Estimates for ideal, clean interfaces

According to ML-predicted r2SCAN+rVV10, LuRh<sub>2</sub>(110) on tetragonal HfO<sub>2</sub>(100) (remark: this method failed a lab check: work of separation) has a work of separation W<sub>sep</sub> of 1.91 J/m^2.
According to ML-predicted r2SCAN+rVV10, Pnma CoB(210) on Fm-3m Na2S(111) (remark: this method failed a lab check: work of separation) has a work of separation W<sub>sep</sub> of 0.66 J/m^2.
At the ML-predicted r2SCAN+rVV10 level, SrTl(110) on V<sub>3</sub>B<sub>4</sub>(001) shows a work of separation W<sub>sep</sub> of 2.25 J/m^2.
According to ML-predicted r2SCAN+rVV10, the interface between AgMg(110) and PdCoO<sub>2</sub>(01−11) (delafossite type) (remark: this method has passed no lab check, and failed one on pairs that react) has a work of separation W<sub>sep</sub> of 2.56 J/m^2.
According to ML-predicted r2SCAN+rVV10, Pnma NdBO3(101) on P42/mcm AgTaF6(001) has a work of separation W<sub>sep</sub> of 1.02 J/m^2.
At the ML-predicted r2SCAN+rVV10 level, I4/mmm In(110) on Pnma Sr2Si(010) (remark: this method failed a lab check: work of separation) shows a work of separation W<sub>sep</sub> of 1.3 J/m^2.
At the ML-predicted r2SCAN+rVV10 level, ZrH<sub>2</sub>(112) on TiRe(100) shows a work of separation W<sub>sep</sub> of 3.81 J/m^2.
At the ML-predicted r2SCAN+rVV10 level, ZrRh<sub>3</sub>(111) on MgNb<sub>2</sub>O<sub>6</sub>(100) (remark: this method failed a lab check: work of separation) shows a work of separation W<sub>sep</sub> of 1.68 J/m^2.
According to ML-predicted r2SCAN+rVV10, VNi<sub>3</sub>(112) on Pd<sub>3</sub>Sn(111) has a work of separation W<sub>sep</sub> of 3.69 J/m^2.
According to ML-predicted r2SCAN+rVV10, Pm-3m HoHg(110) on P6/mmm YB2(10-11) has a work of separation W<sub>sep</sub> of 2.24 J/m^2.
According to ML-predicted r2SCAN+rVV10, P-3m1 Ag2F(10-10) on R-3c Zr3O(10-11) has a work of separation W<sub>sep</sub> of 3.74 J/m^2.
At the ML-predicted r2SCAN+rVV10 level, HoS(100) on Pt(110) shows a work of separation W<sub>sep</sub> of 3.14 J/m^2.